Properties predicted by machine learning for materials that may not exist (not simulated directly).

ML-r2SCAN meta-GGA gives tetragonal IrPtGa$_{2}$(102) (P4/mmm) a work function of 4.87 eV.
ML-r2SCAN meta-GGA gives amorphous SiO$_{2}$/HfO$_{2}$ with a mixed-oxide dipole layer (50% Ir, 50% Y) (remark: a learned potential made the glass; this method failed a lab check; the HfO2 is largely crystalline) a threshold shift of -0.441 V.
ML-r2SCAN meta-GGA gives monoclinic Cu$_{2}$Al$_{5}$ (C2/c) a mean linear thermal expansion at 300 K of 14.7 ppm/K.
ML-r²SCAN+rVV10 predicts that amorphous La$_{0.59}$Zr$_{0.27}$Al$_{0.14}$O$_{1.635}$ (remark: a learned potential made the glass) has a density of 5.72 g/cm³.
ML-r2SCAN meta-GGA gives rhombohedral SnOS(0001) (R-3m) a surface energy of 0.05 J/m².
ML-r²SCAN+U gives rhombohedral CrTi$_{2}$F$_{9}$ (R-3m) a bulk modulus of 101 GPa.
ML-r²SCAN with HSE06 band edges predicts that VSn2 on ZnO(000-1) (remark: this method failed a lab check) has an electron barrier of 0.42 eV.
ML-r²SCAN+rVV10 predicts that Ta$_{2}$GaC(0001) on top of Ti$_{2}$AlC(0001) (remark: this method failed a lab check) has a work of separation of 5.45 J/m².